Properties predicted by machine learning for real and hypothetical materials.

ML-r²SCAN+rVV10 with HSE06 band edges run on TeO₂(110)/Pd₃P₂S₈(0001) stack finished: VBO (TeO₂ relative to Pd₃P₂S₈) = 0.9 eV
ML-DFT (r2SCAN) run on La2PdGa2 (space group C2/m) finished: predicted band-gap energy = 0.0 eV
an ML model of a dielectric-dependent hybrid + spin-orbit coupling run on KNb0.5Sb0.5O3/Y0.5Bi0.5Ga0.75Lu0.25O3 on Y0.5Bi0.5ScO3(001) (remark: this method failed a lab check) finished: VBO (KNb₀.₅Sb₀.₅O₃ relative to Y₀.₅Bi₀.₅Ga₀.₇₅Lu₀.₂₅O₃) = -1.2 eV
ML-DFT (r2SCAN) run on Lu₅O₁₂Y₃ (space group I2₁2₁2₁), calculated at 300 K finished: lattice contribution to thermal conductivity in the isotopically pure limit = 11 W m⁻¹ K⁻¹
ML-DFT (r2SCAN) run on Ba₂CdO₆U (space group Fm3̄m) finished: CBM effective mass = 30 m₀
ML-r²SCAN+rVV10 run on amorphous Se₄₈Ta₄₃Ag₅Ge₄ (remark: a learned potential made the glass) finished: ΔE_form = -0.6 eV per atom
ML-DFT (r2SCAN) run on C₁₀Ge₃Mo₃Sr₂ (space group R3) finished: rigidity modulus = 70 GPa
ML-r²SCAN+rVV10 with HSE06 band edges run on C2/c SrSiO3(11-1) on I41/a SrMoO4(001) finished: VBO (SrSiO₃ relative to SrMoO₄) = 0.1 eV
ML-r²SCAN with HSE06 band edges run on Ti2In5 on Si(111), with segregated Pd (remark: this method failed a lab check) finished: n-type barrier height = 0.5 eV
ML-r²SCAN+rVV10 run on Cl₆CuRbSc (space group P1) finished: CBM effective mass = 16 m₀
ML-r²SCAN+rVV10 run on Pd₂Zr (space group P6₂22) finished: heat of formation = -0.7 eV per atom
ML-r²SCAN+rVV10 with HSE06 band edges run on KCrS2 (space group P-1), Cr on S's site (remark: further charges may be stable) finished: (1+/0) defect level above the top of the valence band = 1.2 eV
ML-DFT (r2SCAN) run on ErPd₃Te₁₆Ti₃ (space group P4̄2m) finished: intrinsic resistivity at 300 K = 102 μΩ cm
ML-r²SCAN and HSE06 run on Fe₂O₇Pt₂ (space group P1̄) finished: high-frequency dielectric constant ε_∞ = 7.1
ML-r²SCAN+rVV10 run on amorphous TeO₂-doped Al₂O₃ (16.5 mol% TeO₂) (remark: a learned potential made the glass) finished: ρ = 3.5 g/cm³
ML-r²SCAN+rVV10 with HSE06 band edges run on Ima2 Ca2Al2O5(010) on Cmcm Ta3N5(001) finished: VBO (Ca₂Al₂O₅ relative to Ta₃N₅) = -1.2 eV